Estimates, from a fitted model

# ML-estimated band gap [eV]
Cu$_{0.27}$Mn$_{2.73}$O$_4$: 1.75
B4N: 2.92
AsClHg$_3$Se$_4$: 2.15
Bi$_{0.94}$Na$_{0.06}$FeO$_3$: 2.21
Sr$_{1.9}$Ca$_{0.1}$NiWO$_6$: 3.16
HgO$_4$SnSr: 3.00
Na$_{0.15}$K$_{2.85}$CeP$_2$S$_8$: 2.55
Ca$_2$Cl$_2$O$_{10}$S$_4$Sn: 4.36
CoP$_4$: 0.25
K$_2$Mn$_3$Se$_4$: 2.31
Br$_4$STl$_6$ (space group P4/mnc, #128): 2.10
NiGa$_{1.5}$Al$_{0.5}$S$_4$: 1.50
RbSm$_{0.8}$Sb$_{0.2}$SiSe$_4$: 2.18
AgEuO$_4$P: 2.84
Nb$_2$Te$_{11}$Tl$_4$: 0.57
As$_2$Mg$_2$Na$_2$S$_8$Ti: 1.90
CuGa0.4In0.6S2: 1.81
Cl$_{16}$Cs$_2$Hg$_{10}$S$_6$Zn$_3$: 3.03
Ca$_{0.1}$Sr$_{0.9}$SnSiO$_5$: 5.17
CsYS2: 3.89
B$_2$Na$_2$O$_7$Sc$_2$: 5.18
FeS$_2$Tl$_2$: 1.03
BaTl2GeS4 (space group Ama2): 2.54
Cs2GeTe6P2: 0.93